Surrogate-model predictions

Calculations on the YVO$_4$(110)–Mg(0001) interface with ML-estimated r²SCAN+rVV10 (remark: this method failed a lab check: a work of adhesion's change between two substrates) yield a work of interfacial separation per unit area of 0.83 J/m².
With ML-estimated r²SCAN+rVV10, we obtain for P21/c HfO2(10-1) on P4/nmm AgLaOS(001) an interface separation energy of 0.89 J/m².
With ML-estimated r²SCAN+rVV10, we obtain for a TaN(11-20) (P-62m)/CuPN$_2$(101) stack (remark: this method failed a lab check: work of separation) an interface separation energy of 1.45 J/m².
With ML-estimated r²SCAN+rVV10, we obtain for a Ti(10-11)/Ni$_2$In$_3$(10-10) stack an interface separation energy of 3.87 J/m².
With ML-estimated r²SCAN+rVV10, we obtain for Fm-3m CoSi2(110) on I4/mcm Hf2Ge(112) an interface separation energy of 3.81 J/m².
Calculations on a Ni$_2$Si(001)/YGe(010) stack with ML-estimated r²SCAN+rVV10 yield an interface separation energy of 2.95 J/m².
With ML-estimated r²SCAN+rVV10, we obtain for Pa-3 CuS2(100) on I4/mmm TaNi2(001) an interface separation energy of 3.39 J/m².
Calculations on I4/mmm NbGa3(001) on Pnma CoB(110) with ML-estimated r²SCAN+rVV10 yield an interface separation energy of 3.71 J/m².
Calculations on a Bi$_2$Te$_3$(0001)/SrSe(100) stack with ML-estimated r²SCAN+rVV10 yield an interface separation energy of 0.3 J/m².
Calculations on Pb(001) on ZnAl2O4(001) (spinel structure) with ML-estimated r²SCAN+rVV10 (remark: this method failed a lab check: a work of adhesion's change between two substrates) yield a work of interfacial separation per unit area of 0.41 J/m².
Calculations on the B-terminated Ta$_2$B(001)–Pt(001) interface with ML-estimated r²SCAN+rVV10 (remark: this method has passed no lab check, and failed one on pairs that react) yield a work of interfacial separation per unit area of 5.28 J/m².
With ML-estimated r²SCAN+rVV10, we obtain for a LaSeF(10-10)/NaYS$_2$(10-14) stack an interface separation energy of 0.67 J/m².